# Neural-network predictions for real and hypothetical materials (not calculations)

| Formula | Symmetry | Theory | Volume per atom [Å3/atom] |
|---|---|---|---|
| Tc₃Er₂O₉ | I23 | ML-HSE | 12 |